Read every value below as a machine-learned estimate of what the stated method would give, not as a calculation or measurement. Some random noise has been added.

Our ML-predicted HSE estimate of the binding energy (positive if they attract) (between neutral defects) for the Al(Ge)–Y(Ge) center in Ge is 0.7 eV.
Going by ML-predicted HSE, the binding energy (positive if they attract) (between neutral defects) for a defect pair of barium replacing germanium and vanadium replacing silicon in zinc blende SiGe (long-range-ordered alloy) should be 2.9 eV.
Note on the vacancy-dopant cluster Mg3AlV in Ge: vacancy-dopant cluster binding energy (amount by which the neutral cluster lies below all its isolated neutral parts) with ML-predicted HSE is 3.9 eV.
For the binding energy (positive if they attract) (between neutral defects) of the (Li_Ge–Sc_Si) defect complex in zinc-blende GeSi (an ordered alloy), ML-predicted HSE yields 3.02 eV.
The value we adopt for the ML-predicted HSE binding energy (positive if they attract) (between neutral defects) of substitutional Te paired with substitutional Al (Te$_{\mathrm{Si}}$–Al$_{\mathrm{Si}}$) in Si is 2.5 eV.
For the Pd_{i}–Ru_{i} complex in Si (silicon), we find the ML-predicted HSE association energy (positive = bound) for neutral pair from neutral constituents to be about 0.9 eV.
For a complex of substitutional Hf on the Si site and substitutional F on the Ge site in zinc-blende Si0.5Ge0.5 (No. 216, modeled as an ordered alloy), the ML-predicted HSE Eb (isolated defects minus complex) for neutral defects is 2.8 eV.
In ML-predicted HSE, the pair binding energy (neutral pair from neutral constituents, positive = bound) associated with the Pd-Pt pair (Pd_{i}–Pt_{i}) in zinc-blende Si0.5Ge0.5 (ordered mixed crystal) is 1.09 eV.
Density functional theory with ML-predicted HSE puts the binding energy of the complex (positive if bound) for neutral defects for an Al_Ge-Pd_Ge pair in Ge at 0.2 eV.
The value we adopt for the ML-predicted HSE E_b for neutral pair from neutral constituents (positive if bound) of a defect pair of Si-site Cu and Si-site Mn in zinc-blende GeSi (an ordered alloy) is 0.4 eV.
